Formula & Symmetry & System & Theory & Isotopically pure lattice thermal conductivity [W/(m K)] \\
\hline
Na₅Fe₃F₁₄ & #14 & at 300 K & ML-r²SCAN+U & 1.01 \\